Predictions of a model fitted to DFT (not first-principles results).

MgTiN2 (P-3) by ML-DFT (r2SCAN) => ε_inf 8.4
AlPdF7 (C222_1) by ML-hybrid DFT (HSE06) => predicted bandgap energy 2.99 eV
KMgH3 (potassium magnesium hydride) (P6_3/mmc), temperature: 300 by ML-DFT (r2SCAN) => κ_L (avg., isotopically pure, 300 K, r2SCAN-BTE) 9.3 W/mK
Sc7BiO12 (C2/m) by ML-DFT (r2SCAN) => B_0 168 GPa
Lu2Sc18Al6Mo3O48 (Pbca), (111) surface, from the bulk band edges by ML-DFT (r2SCAN) => ionisation energy 6.82 eV
ordered SrGe1.25Si0.75O5 (P1), carriers: electrons by ML-HSE06 with spin-orbit coupling where it matters, over all directions => electron band mass 0.49 m0
monolayer Bi2Te3 on Ag(100) by ML-r2SCAN+rVV10 => W_ad (unrelaxed) 0.82 J m-2
Cu(111)/LaGaO3(010) interface by ML-r2SCAN+rVV10 with HSE06 band edges => electron injection barrier 2.94 eV